Surrogate-model predictions

Task: estimate the estimated r2SCAN+rVV10 result for Fm-3m HfN(100) on Pm-3m Ca3BiN(110) (remark: this method failed a lab check: work of separation).
Answer: W_sep 0.63 J m-2

Q: What does estimated r2SCAN+rVV10 give for P4/mmm TiAl(001) on Fdd2 Sr3As4(110) (remark: this method failed a lab check: work of separation)?
A: The W_sep is 2.58 J m-2.

Task: estimate the estimated r2SCAN+rVV10 result for BaAg₅(10-10) [P6/mmm] on HfRu(100) [Pm-3m].
Answer: W_sep 2.87 J m-2

Q: What does estimated r2SCAN+rVV10 give for P63/mmc Ho(10-10) on Fm-3m Ir(111)?
A: The W_sep is 4.84 J m-2.

Q: What does estimated r2SCAN+rVV10 give for a film of Tl(0001) on LaGaO₃(010) (remark: this method failed a lab check: a work of adhesion's change between two substrates)?
A: The W_sep is 1.33 J m-2.

Q: What does estimated r2SCAN+rVV10 give for AuZn(100) [Pm-3m] on ZnSnP₂(100) [I-42d] (remark: this method failed a lab check: work of separation)?
A: The W_sep is 1.4 J m-2.

Q: What does estimated r2SCAN+rVV10 give for BaTiO₃(100) [Amm2] on MgSb₂O₆(001) [P4₂/mnm]?
A: The W_sep is 2.05 J m-2.

Task: estimate the estimated r2SCAN+rVV10 result for KN₃(112) [I4/mcm] on Ar(100) [Fm-3m].
Answer: W_sep 0.13 J m-2